Estimated by a model fitted to DFT

Within ML-HSE06 hybrid DFT, hydrogen at an interstitial site adjacent to a molybdenum dopant on a gallium site (H_i–Mo_Ga) in β-Ga2O3 (C2/m) is found to have a binding energy Eb (Mo_Ga^{+3} + H_i^{+1} → (Mo_Ga–H_i)^{+4}, energy released on pairing) of -0.99 eV. Within ML-predicted HSE06 hybrid DFT, sodium at an interstitial site adjacent to a silicon dopant on a hafnium site (Na_i–Si_Hf) in ferroelectric orthorhombic HfO2 is found to have a binding energy Eb (EF = Ev + Eg/2, energy released on pairing) of 0.82 eV. Within surrogate HSE06 hybrid DFT, chromium at an interstitial site adjacent to a magnesium dopant on a silicon site (Cr_i–Mg_Si) in 4H-SiC (P6_3mc) is found to have a binding energy Eb (Mg_Si^{-1} + Cr_i^{+1} → (Mg_Si–Cr_i)^{0}, energy released on pairing) of 2.69 eV. A native gallium interstitial adjacent to a strontium dopant on a gallium site (Ga_i–Sr_Ga) in wurtzite GaN was studied in surrogate HSE06 hybrid DFT, where its binding energy Eb (EF = Ev + Eg/2, energy released on pairing) equals 2.83 eV. An antimony dopant on a silicon site adjacent to a magnesium dopant on a silicon site (Sb_Si–Mg_Si) in α-quartz SiO2 was studied in surrogate HSE06 hybrid DFT, where its binding energy Eb (Mg_Si^{+1} + Sb_Si^{+1} → (Mg_Si–Sb_Si)^{+2}, energy released on pairing) equals 0.26 eV. A fluorine dopant on an oxygen site adjacent to a beryllium dopant on a zirconium site (F_O–Be_Zr) in m-ZrO2 was studied in ML-HSE06 hybrid DFT, where its binding energy Eb (neutral pair from neutral constituents, energy released on pairing) equals 4.31 eV. Within ML-predicted HSE06 hybrid DFT, an yttrium dopant on an aluminum site adjacent to a bromine dopant on a nitrogen site (Y_Al–Br_N) in 2H-AlN is found to have a binding energy Eb (Br_N^{+2} + Y_Al^{0} → (Br_N–Y_Al)^{+2}, energy released on pairing) of 0.21 eV. Beryllium at an interstitial site adjacent to a substitutional molybdenum atom (Be_i–Mo_Si) in diamond cubic Si was studied in ML-HSE06 hybrid DFT, where its binding energy Eb (n-type limit, EF = Ec, energy released on pairing) equals 0.75 eV. Within surrogate HSE06 hybrid DFT, Lu on Zr's site next to a vacancy of O in HfZrO4 (Pc) (an ordered alloy) is found to have a binding energy Eb (Lu_Zr^{-1} + V_O^{-2} → (Lu_Zr–V_O)^{-3}, energy released on pairing) of -0.21 eV.